CeCoCu2SiRh3 in Cm
functional: ML-r²SCAN
dielectric loss factor ε″ at 633 nm wavelength: 26.1

Hf4PtSi5 in Cm
functional: ML-r²SCAN
dielectric loss factor ε″ at 633 nm wavelength: 22.8

CaScPd in P6_3/mmc
functional: ML-r²SCAN
dielectric loss factor ε″ at 633 nm wavelength: 11.4

Ta4NbRu in P4/mmm
functional: ML-r²SCAN
dielectric loss factor ε″ at 633 nm wavelength: 25.8

PtAgNi6 in P4/mmm
functional: ML-r²SCAN
dielectric loss factor ε″ at 633 nm wavelength: 20.1

Mg8Ag2Bi3 in Cmmm
functional: ML-r²SCAN
dielectric loss factor ε″ at 633 nm wavelength: 21.8

La2Au5Zn5 in Amm2
functional: ML-r²SCAN
dielectric loss factor ε″ at 633 nm wavelength: 17.5

Ba10Mg5Au9O6 in Pmmm
functional: ML-r²SCAN
dielectric loss factor ε″ at 633 nm wavelength: 7.0

PtRh4Si3 in P4/mmm
functional: ML-r²SCAN
dielectric loss factor ε″ at 633 nm wavelength: 20.9

Cu2HfIn3 in Cmmm
functional: ML-r²SCAN
dielectric loss factor ε″ at 633 nm wavelength: 25.8

MgNiCuIn in F-43m
functional: ML-r²SCAN
dielectric loss factor ε″ at 633 nm wavelength: 10.9

Ba2Mg3As4Ge in P-4m2
functional: ML-r²SCAN
dielectric loss factor ε″ at 633 nm wavelength: 4.1

Ca4Ga4AgPd7 in Pmmm
functional: ML-r²SCAN
dielectric loss factor ε″ at 633 nm wavelength: 11.8

Ba4SnP in C2/c
functional: ML-r²SCAN
dielectric loss factor ε″ at 633 nm wavelength: 8.3

LaNa2Te4 in Cmcm
functional: ML-r2SCAN+rVV10
dielectric loss factor ε″ at 633 nm wavelength: 1.7

Y4GeSiBi in Cmcm
functional: ML-r²SCAN
dielectric loss factor ε″ at 633 nm wavelength: 15.4

YGaAl4 in P-3m1
functional: ML-r²SCAN
dielectric loss factor ε″ at 633 nm wavelength: 33.7

Y2MgRu in Pnma
functional: ML-r²SCAN
dielectric loss factor ε″ at 633 nm wavelength: 20.4

SrIn4Ni6Ag3Sn in P4/mmm
functional: ML-r²SCAN
dielectric loss factor ε″ at 633 nm wavelength: 13.7

CaIrZn3 in Cmcm
functional: ML-r²SCAN
dielectric loss factor ε″ at 633 nm wavelength: 16.6

Zr2ReSi3 in Amm2
functional: ML-r²SCAN
dielectric loss factor ε″ at 633 nm wavelength: 21.1

Pd5CuAs in P4/mmm
functional: ML-r²SCAN
dielectric loss factor ε″ at 633 nm wavelength: 19.3

Mg8Rh2Ga in C2/m
functional: ML-r²SCAN
dielectric loss factor ε″ at 633 nm wavelength: 22.0

Li6ZnIn in P4/mmm
functional: ML-r²SCAN
dielectric loss factor ε″ at 633 nm wavelength: 3.5

HMg6Sc in P4/mmm
functional: ML-r²SCAN
dielectric loss factor ε″ at 633 nm wavelength: 19.2

Ca2Zn4Cu8Au in P-43m
functional: ML-r²SCAN
dielectric loss factor ε″ at 633 nm wavelength: 10.2

NiAuBi2 in R3m
functional: ML-r²SCAN
dielectric loss factor ε″ at 633 nm wavelength: 24.7

SrIrPdGeSn in P4/nmm
functional: ML-r²SCAN
dielectric loss factor ε″ at 633 nm wavelength: 12.0

SrRuIrSi2 in I-4m2
functional: ML-r²SCAN
dielectric loss factor ε″ at 633 nm wavelength: 14.3

Fe2IrPdAl4 in Amm2
functional: ML-r²SCAN
dielectric loss factor ε″ at 633 nm wavelength: 17.8

Ta8Nb3Ni4Rh3 in F-43m
functional: ML-r²SCAN
dielectric loss factor ε″ at 633 nm wavelength: 30.5

Al3ZnGa6NiIr9 in Pmmm
functional: ML-r²SCAN
dielectric loss factor ε″ at 633 nm wavelength: 17.5